Within ML-r2SCAN, a (101)-oriented orthorhombic BaLaNi₃Ir₃ surface (space group No. 25) is found to have a surface energy of 1.39 J/m2. Within ML-r2SCAN with HSE06 band edges, the PdH/AlN(101̄0) contact (remark: this method failed a lab check) is found to have an electron barrier of 2.95 eV. Within ML-r2SCAN, trigonal ScMg₂ (space group No. 164) is found to have a bulk modulus of 45.7 GPa. Within ML-r2SCAN+rVV10, the Pd(111)/PdCoO₂(011̄1) interface (remark: this method failed a lab check) is found to have a work of separation of 2.25 J/m². Within ML-HSE06, tetragonal Rb₄Tl₂N₆Cl₃ (space group No. 123) is found to have an estimated band gap of 0.00 eV. Cs6Sr3Yb3Mg2Sb8 (space group R3m) was studied in ML-r2SCAN, where its static dielectric constant equals 13.1. Within ML-HSE06, B4Si6O23F (space group P-1) is found to have a formation energy of -2.36 eV/atom. trigonal VMo₃Ga₂C₂ (space group No. 156) was studied in ML-r2SCAN, where its plasma frequency equals 4.47 eV. Within ML-r2SCAN, MgRhSi2 (space group Cmcm) is found to have a plasma frequency of 4.73 eV. Within ML-r2SCAN, Mg2CoGeSi (space group C2/m) is found to have a plasma frequency of 3.37 eV. Calcium hopping between interstitial positions in triclinic CaZrGeO₅ (space group No. 2) (ion charge: 2, path: the easiest) was studied in ML-r2SCAN on a learned potential's paths, where its migration barrier equals 0.76 eV. Within ML-r2SCAN with HSE06 band edges, Mg on Na's site in Na4Zn3PbS8 (space group Pnma) (remark: further charges may be stable) is found to have a transition level above valence band (+1/0) of 1.39 eV.